These calculated values have been blurred a little, so none is exact

1. monoclinic HfO2 in P21/c, barium substituting for hafnium paired with a carbon atom occupying an oxygen site: approximate HSE06 (remark: the host may rearrange around Ba_Hf–C_O(+4); Ba_Hf–C_O(+4) may not be converged) ε(+4/+2) above the valence band maximum 2.08 eV